About these data: all values are estimated by a machine-learned model of the named method and are neither calculated nor measured. Some random noise has been added.

Evaluating the solute segregation energy (energy with the dopant at its preferred interface site less that with it in the semiconductor) for substitutional Sn at the MnSi/SiGe(100) interface (remark: an idealized interface) with ML-r2SCAN gives -0.1 eV.
Evaluating the relaxed separation energy per unit area for the CoAl(110)/Ta-terminated tungsten carbide-type TaN(10$\bar{1}$1) stack with O at a dose of 1.0e15 cm^-2 between the layers (remark: this method has passed no lab check, and failed one on pairs that react) with ML-r2SCAN+rVV10 gives about 1.45 J/m2.
For Mn on C's site next to Sn on C's site in C (Fd-3m), ML-HSE06 gives the Eb (isolated defects minus complex) for neutral defects as 1.7 eV.
The segregation energy per dopant atom obtained with ML-r2SCAN for one Ga atom in place of a host Ge atom at the interface between amorphous La$_{0.6}$Al$_{0.4}$O$_{1.5}$ and Ge(100) (remark: an idealized interface; a learned potential made the glass) is about -0.43 eV.
As for the (Va_Ti + Au_i) complex in tetragonal SrTiO3 (I4/mcm), the binding energy (positive if they attract) (between neutral defects) with ML-HSE06 comes out at 5.70 eV.
Modelling an overlayer of Rh(111) on rutile-type TiO$_{2}$(110) with 1.3e15 atoms/cm² of O at the buried interface (remark: not checked against measurements) with ML-r2SCAN, one finds that the relaxed separation work is 0.0 J/m2.
Evaluating the best-site segregation energy (interface minus semiconductor interior) for interstitial Mo located at the Si(100)/Ti$_{2}$Cu$_{3}$ boundary (remark: an idealized interface) with ML-r2SCAN gives -2.56 eV.
